Surrogate-model predictions

Pt(001)/SnO2-terminated BaSnO3(001) (cubic perovskite type) stack; ML-r2SCAN+rVV10 (remark: this method failed a lab check: a work of adhesion's change between two substrates); work of separation (WoS) 2 J/m^2
cubic PtSn2(110) on tetragonal CuGaSe2(110); ML-r2SCAN+rVV10 (remark: this method failed a lab check: work of separation); work of interfacial separation 0.6 J/m^2
orthorhombic TiGe2(010) on tetragonal CuAl2(110); ML-r2SCAN+rVV10; work of interfacial separation 2.2 J/m^2
Pnma ZrPtGe(001) on Cmcm Pd3Te2(110); ML-r2SCAN+rVV10; work of interfacial separation 3.2 J/m^2
monoclinic Pt3Si(110) on hexagonal Ru(10-11); ML-r2SCAN+rVV10; work of interfacial separation 4.6 J/m^2
β-ThCl4(101) on SiO2(001) [P4_12_12]; ML-r2SCAN+rVV10; work of interfacial separation 1.2 J/m^2
Pnma GdGaO3(100) on Fm-3m CeO2(110); ML-r2SCAN+rVV10; work of interfacial separation 1.9 J/m^2
NiAl(110)/CaSnO3(001) (orthorhombic perovskite type) stack; ML-r2SCAN+rVV10 (remark: this method failed a lab check: a work of adhesion's change between two substrates); work of separation (WoS) 2 J/m^2